Machine-learning estimates, not calculations

## ceria (CeO2) [Fm-3m], single Fe interstitial with one Li atom in an interstitial position as its nearest neighbour
ML-HSE06 results
remark: shallow levels aren't counted
+5/+4 thermodynamic level (from VBM): 0.82 eV

## zinc-blende AlAs, Fe at a site normally held by Al next to Ga at a site normally held by Al
ML-estimated HSE06 results
remark: shallow levels aren't counted
ε(+1/0) above the valence band maximum: 0.04 eV

## MgO [Fm-3m], Mn on Mg's site next to interstitial N
surrogate HSE06 results
remark: shallow levels aren't counted
thermodynamic charge transition level (+2/+1) from the valence band: 1.57 eV

## α-Al2O3, Zn occupying one Al site paired with an interstitial Cl atom at nearest-neighbour distance
estimated HSE06 results
remark: shallow levels aren't counted
ε(+2/+1) − E_V: 0.27 eV

## bixbyite In2O3, extra O atom between lattice sites and the Cr interstitial on neighbouring sites
ML-HSE06 results
remark: shallow levels aren't counted
ε(+3/+1) above the valence band maximum: 1.09 eV

## quartz (SiO2) [P3221], nearest-neighbour configuration of Cd on the Si sublattice and one Br atom in place of a host O atom
estimated HSE06 results
remark: shallow levels aren't counted
0/-1 thermodynamic level (from VBM): 2.21 eV

## wurtzite GaN, complex of Li in place of one Ga atom and a Na interstitial
estimated HSE06 results
remark: shallow levels aren't counted
(+1/0) level measured from the valence band maximum: 0.1 eV

## monoclinic ZrO2 [P21/c], Zn occupying one Zr site directly beside substitutional C on the O site
ML-predicted HSE06 results
remark: shallow levels aren't counted
+1/0 level, VBM-referenced: 3.48 eV

## 2H-MoS2 [P63/mmc], W_Mo-Be_i pair
surrogate HSE06 results
remark: shallow levels aren't counted
transition level for +1/0 relative to the VBM: 1.14 eV

## zinc-blende InP, Ta-on-In substitution immediately neighbouring an extra Mn atom between lattice sites
ML-HSE06 results
remark: shallow levels aren't counted
transition level for +1/0 relative to the VBM: 1.2 eV

## zinc-blende BN, nearest-neighbour pair of Ti on the B sublattice and one Ga atom in place of a host N atom
ML-predicted HSE06 results
remark: shallow levels aren't counted
-1/-2 ionization level above the VBM: 5.64 eV

## InGaZnO4 [P2/m], first-neighbour pair formed by interstitial Cr and the B_In substitutional defect, an ordered alloy
ML-HSE06 results
remark: shallow levels aren't counted
energy of the +1/0 transition above the valence band top: 2.86 eV

## polar orthorhombic HfO2, Te on O's site next to a vacancy of O
estimated HSE06 results
remark: shallow levels aren't counted
transition level above valence band (+2/+1): 4.13 eV

## Cu2O [Pn-3m], Fe occupying one Cu site in the first coordination shell of As substituting for Cu
ML-estimated HSE06 results
remark: shallow levels aren't counted
E(+1/0) − E_VBM: 1.32 eV

## β-Si3N4 [P63/m], P_Si-K_i complex
estimated HSE06 results
remark: shallow levels aren't counted
(-2/-4) level measured from the valence band maximum: 5.72 eV

## diamond-cubic Ge, single Mo atom replacing Ge with a single C atom replacing Ge as its nearest neighbour
ML-estimated HSE06 results
remark: shallow levels aren't counted
+1/0 thermodynamic level (from VBM): 0.23 eV

## hexagonal La2O3, nearest-neighbour configuration of In occupying one La site and the P-on-O substitution
ML-predicted HSE06 results
remark: shallow levels aren't counted
+7/+5 thermodynamic level (from VBM): 1.38 eV

## hafnon (HfSiO4), Ba atom occupying a Hf site paired with La replacing a Si atom
ML-estimated HSE06 results
remark: shallow levels aren't counted
thermodynamic 0/-1 level above the valence band: 1.35 eV

## rutile SnO2, P in place of one O atom next to a vacancy on the Sn site
ML-predicted HSE06 results
remark: shallow levels aren't counted
+4/+3 thermodynamic level (from VBM): 1.22 eV

## cubic Y2O3 [Ia-3], Mn_Y-Sb_Y pair
ML-estimated HSE06 results
remark: shallow levels aren't counted
(+2/+1) level measured from the valence band maximum: 1.95 eV

## zinc-blende GaAs [F-43m], Ga vacancy paired with interstitial Fe
ML-estimated HSE06 results
remark: shallow levels aren't counted
-1/-2 level, VBM-referenced: 0.6 eV

## HfZrO4 [Pc], complex of one La atom in place of a host Hf atom and the Be_Zr substitutional defect at nearest-neighbour separation, an ordered alloy
ML-predicted HSE06 results
remark: shallow levels aren't counted
0/-1 level relative to the VBM: 1.05 eV

## tetragonal SrTiO3 [I4/mcm], P on O's site next to Zr on Ti's site
estimated HSE06 results
remark: shallow levels aren't counted
ε(+3/+1) referenced to the valence band edge: 1.93 eV

## diamond cubic Si [Fd-3m], interstitial Cr next to interstitial Cu
ML-HSE06 results
remark: shallow levels aren't counted
E(+2/+1) − E_VBM: 0.35 eV